# Neural-network predictions for real and hypothetical materials (not calculations)

MgBeBN (#164); ML-DFT (r2SCAN); intensity reflection coefficient at 633 nm 36 %
La₃CoInO₇ (lanthanum cobalt indium oxide) (#14), T = 300 K; ML-DFT (r2SCAN); median heat-carrier lifetime 11 ps
intermetallic Ta₆Zn₂In₃Cu (#162); ML-DFT (r2SCAN); compressional wave velocity 4.2 km/s
Tb₂AlIn₆SnRh₂ (#51); ML-DFT (r2SCAN); density of states at the Fermi level 0.29 per eV per atom